{"compound": "a-Al0.6Si0.4O1.43N0.18", "method": "ML-r2SCAN meta-GGA", "remark": "a learned potential made the glass", "predicted band gap including tail states [eV]": 3.7}
{"compound": "a-Si9Sb6Te46Se39 (at.%)", "method": "ML-r2SCAN+D3", "remark": "a learned potential made the glass", "predicted energy gap excluding band tails [eV]": 1.1}
{"compound": "amorphous La53Al44Sc3 oxide", "method": "ML-r2SCAN meta-GGA", "remark": "a learned potential made the glass", "predicted band gap including tail states [eV]": 4.0}
{"compound": "a-Ge19Te8Se73 (at.%)", "method": "ML-HSE06 hybrid DFT", "remark": "a learned potential made the glass", "predicted energy gap excluding band tails [eV]": 2.2}
{"compound": "a-GeO2–SiO2–SrO (50 mol% GeO2, 36 mol% SiO2, 14 mol% SrO)", "method": "ML-r2SCAN meta-GGA", "remark": "a learned potential made the glass", "predicted band gap including tail states [eV]": 3.8}
{"compound": "a-Ge14Sb19Se67 (at.%)", "method": "ML-r2SCAN+D3", "remark": "a learned potential made the glass", "predicted energy gap excluding band tails [eV]": 1.6}
{"compound": "a-GaO1.15N0.24", "method": "ML-r2SCAN meta-GGA", "remark": "a learned potential made the glass", "predicted band gap including tail states [eV]": 2.6}
{"compound": "amorphous Se61Ta39 oxide", "method": "ML-HSE06 hybrid DFT", "remark": "a learned potential made the glass", "predicted band gap including tail states [eV]": 4.2}
{"compound": "a-SrO–Sc2O3–SiO2 (69.7 mol% SrO, 12.4 mol% Sc2O3, 18 mol% SiO2)", "method": "ML-r2SCAN meta-GGA", "remark": "a learned potential made the glass", "predicted band gap including tail states [eV]": 3.6}
{"compound": "a-Ge57Si8Sb9Se26 (at.%)", "method": "ML-HSE06 hybrid DFT", "remark": "a learned potential made the glass", "predicted energy gap excluding band tails [eV]": 1.5}
{"compound": "amorphous Al45Y25Si23Ti7 oxynitride with 40% N", "method": "ML-HSE06 hybrid DFT", "remark": "a learned potential made the glass", "predicted band gap including tail states [eV]": 3.6}
{"compound": "a-Ga9S91 (at.%)", "method": "ML-HSE06 hybrid DFT", "remark": "a learned potential made the glass", "predicted energy gap excluding band tails [eV]": 2.7}
{"compound": "a-Si0.44La0.39Ta0.17O1.49N0.26", "method": "ML-HSE06 hybrid DFT", "remark": "a learned potential made the glass", "predicted band gap including tail states [eV]": 4.5}
{"compound": "a-Si0.52Ta0.32Al0.16O1.15N0.62", "method": "ML-r2SCAN meta-GGA", "remark": "a learned potential made the glass", "predicted band gap including tail states [eV]": 2.5}
{"compound": "amorphous Sn15S85", "method": "ML-HSE06 hybrid DFT", "remark": "a learned potential made the glass", "predicted energy gap excluding band tails [eV]": 2.3}
{"compound": "amorphous Al oxynitride with 17% N", "method": "ML-HSE06 hybrid DFT", "remark": "a learned potential made the glass", "predicted band gap including tail states [eV]": 4.2}
{"compound": "a-Si0.77Y0.18Al0.05O1.15N0.49", "method": "ML-r2SCAN meta-GGA", "remark": "a learned potential made the glass", "predicted band gap including tail states [eV]": 3.7}
{"compound": "a-Si0.66Sc0.34O1.09N0.49", "method": "ML-r2SCAN meta-GGA", "remark": "a learned potential made the glass", "predicted band gap including tail states [eV]": 3.2}
{"compound": "amorphous As58Te35Se7", "method": "ML-HSE06 hybrid DFT", "remark": "a learned potential made the glass", "predicted energy gap excluding band tails [eV]": 1.5}
{"compound": "a-Si4As28Sb15S53 (at.%)", "method": "ML-r2SCAN+D3", "remark": "a learned potential made the glass", "predicted energy gap excluding band tails [eV]": 1.9}
{"compound": "a-SiO2–Sc2O3 (97.4 mol% SiO2, 2.6 mol% Sc2O3)", "method": "ML-HSE06 hybrid DFT", "remark": "a learned potential made the glass", "predicted band gap including tail states [eV]": 6.3}
{"compound": "a-Si20Se74S6 (at.%)", "method": "ML-HSE06 hybrid DFT", "remark": "a learned potential made the glass", "predicted energy gap excluding band tails [eV]": 2.6}
{"compound": "a-Ga5Ge19Te39Se37 (at.%)", "method": "ML-HSE06 hybrid DFT", "remark": "a learned potential made the glass", "predicted energy gap excluding band tails [eV]": 1.6}
{"compound": "a-Si0.92La0.08O1.22N0.5", "method": "ML-HSE06 hybrid DFT", "remark": "a learned potential made the glass", "predicted band gap including tail states [eV]": 4.5}
{"compound": "a-Al14Ge14Se72 (at.%)", "method": "ML-r2SCAN+D3", "remark": "a learned potential made the glass", "predicted energy gap excluding band tails [eV]": 1.7}
{"compound": "a-Ge7As41Se52 (at.%)", "method": "ML-r2SCAN+D3", "remark": "a learned potential made the glass", "predicted energy gap excluding band tails [eV]": 1.7}
{"compound": "a-Ge13Si11Te37Se39 (at.%)", "method": "ML-r2SCAN+D3", "remark": "a learned potential made the glass", "predicted energy gap excluding band tails [eV]": 1.3}
{"compound": "amorphous Al37La28Si23Mg12 oxide", "method": "ML-HSE06 hybrid DFT", "remark": "a learned potential made the glass", "predicted band gap including tail states [eV]": 5.4}
{"compound": "amorphous Ge26S58Te16", "method": "ML-r2SCAN+D3", "remark": "a learned potential made the glass", "predicted energy gap excluding band tails [eV]": 1.8}
{"compound": "amorphous Ti53Si41Ta6 oxide", "method": "ML-r2SCAN meta-GGA", "remark": "a learned potential made the glass", "predicted band gap including tail states [eV]": 3.1}
{"compound": "a-Sb14Se25S61 (at.%)", "method": "ML-HSE06 hybrid DFT", "remark": "a learned potential made the glass", "predicted energy gap excluding band tails [eV]": 2.1}
{"compound": "a-Si18Te47Se35 (at.%)", "method": "ML-HSE06 hybrid DFT", "remark": "a learned potential made the glass", "predicted energy gap excluding band tails [eV]": 1.7}